Surrogate-model predictions

Compound  Functional  Remark  Work of separation [J/m²]
fcc Cu (100) on orthorhombic perovskite SrNbO₃ (010)  ML-r2SCAN+rVV10  -  1.71
Au (001)/SiC (101̄0) (4H structure) interface  ML-r2SCAN+rVV10  this method failed its lab check  2.62
P21 Te2O5(001) on C2/m ZnV2O6(001)  ML-r2SCAN+rVV10  -  0.83
Fm-3m Cu(110) on Pm-3m NbO(100)  ML-r2SCAN+rVV10  -  3.09
tetragonal WB (001) on cubic FeSi (100)  ML-r2SCAN+rVV10  this method failed a lab check: work of separation  4.54
hexagonal Re (101̄0) on hexagonal PtSn (101̄0)  ML-r2SCAN+rVV10  -  2.79
rhombohedral Ge₄As₂Te₇ (0001) on trigonal CaZn₂P₂ (0001)  ML-r2SCAN+rVV10  -  0.48
rhombohedral Bi₂Te₂S (0001) on hexagonal GaS (0001)  ML-r2SCAN+rVV10  -  0.2